Mn2NbRu (space group P4/mmm, #123) was studied in ML-r²SCAN, where its unscreened Drude plasma energy equals 4.18 eV.